formula, space group, system, functional, remark, result
tetragonal FRhAu, P4/nmm, -, ML-r2SCAN+rVV10, -, predicted band gap 0.00 eV
amorphous Cu96H4 at 2.424 g/cm³, -, -, ML-r2SCAN+rVV10, a learned potential made the glass, formation energy 0.23 eV/atom
amorphous ZrO2 with a Zn3Os metal gate, -, -, ML-r2SCAN, a learned potential made the glass, unrelaxed work of separation 1.14 J/m²
hexagonal SnCuLa3Se7, P6_3, "interstitial H (H_i), optimal growth conditions for forming the defect", ML-r2SCAN+rVV10 with HSE06 band edges, further charges may be stable, formation energy with Fermi level in mid gap 1.72 eV
"In0.125Al0.625Ga0.25N/AlGaN (Al fraction 0.25) heterojunction, pseudomorphic on AlN(0001)", -, -, ML-HSE06 + SOC, this method failed a lab check, electron barrier from the first layer into the second 0.04 eV
amorphous 58.9MgO-21.2Al2O3-15.8La2O3-4.1SiO2 (mol%), -, -, an ML model of a learned potential, -, density 3.99 g/cm³
triclinic Mo2Hg2O7, P-1, (110) face, ML-r2SCAN, -, surface energy 0.27 J/m2
monolayer HfS2 supported on Bi(0001), -, -, ML-r2SCAN+rVV10, -, unrelaxed work of separation 0.29 J/m²